{"compound": "SnS monolayer/Re(0001) interface", "method": "ML-r2SCAN+rVV10", "work per unit area to rigidly separate the interface [J/m2]": 2.7}
{"compound": "HfS2 monolayer/PdTe2 interface", "method": "ML-r2SCAN+rVV10", "work per unit area to rigidly separate the interface [J/m2]": 0.2}
{"compound": "ZrS2 monolayer/Cu(100) interface", "method": "ML-r2SCAN+rVV10", "work per unit area to rigidly separate the interface [J/m2]": 1.3}
{"compound": "GaTe monolayer/Ni(111) interface", "method": "ML-r2SCAN+rVV10", "work per unit area to rigidly separate the interface [J/m2]": 1.1}
{"compound": "ZrS3 monolayer/MoSi2(110) interface", "method": "ML-r2SCAN+rVV10", "work per unit area to rigidly separate the interface [J/m2]": 1.5}
{"compound": "monolayer HfSe2 on Ni(100)", "method": "ML-r2SCAN+rVV10", "work per unit area to rigidly separate the interface [J/m2]": 1.3}
{"compound": "InSe monolayer/Ag(111) interface", "method": "ML-r2SCAN+rVV10", "work per unit area to rigidly separate the interface [J/m2]": 0.6}
{"compound": "monolayer phosphorene on Ru(11-20)", "method": "ML-r2SCAN+rVV10", "work per unit area to rigidly separate the interface [J/m2]": 6.1}
{"compound": "monolayer WSSe (Se side down) on PtTe2", "method": "ML-r2SCAN+rVV10", "work per unit area to rigidly separate the interface [J/m2]": 0.3}
{"compound": "MoSi2N4 monolayer/ZrC(100) interface", "method": "ML-r2SCAN+rVV10", "work per unit area to rigidly separate the interface [J/m2]": 0.4}
{"compound": "monolayer h-BN on Sb(0001)", "method": "ML-r2SCAN+rVV10", "work per unit area to rigidly separate the interface [J/m2]": 0.2}
{"compound": "monolayer GaSe on TiN(100)", "method": "ML-r2SCAN+rVV10", "work per unit area to rigidly separate the interface [J/m2]": 0.6}
{"compound": "ZrSe2 monolayer/Bi(01-12) interface", "method": "ML-r2SCAN+rVV10", "work per unit area to rigidly separate the interface [J/m2]": 0.4}
{"compound": "Bi2Te3 monolayer/Y(0001) interface", "method": "ML-r2SCAN+rVV10", "work per unit area to rigidly separate the interface [J/m2]": 3.5}
{"compound": "BiOBr monolayer/VTe2 interface", "method": "ML-r2SCAN+rVV10", "work per unit area to rigidly separate the interface [J/m2]": 0.2}
{"compound": "monolayer antimonene on Mo(100)", "method": "ML-r2SCAN+rVV10", "work per unit area to rigidly separate the interface [J/m2]": 4.3}